Surrogate-model predictions

* SiC, In substituting Si and migrating via a Si vacancy [+3], 4H: ML-estimated r2SCAN hopping barrier for long-range diffusion 5.4 eV
* zinc-blende GaSb, interstitial vanadium diffusion, charge state +1: estimated r2SCAN meta-GGA migration barrier 0.9 eV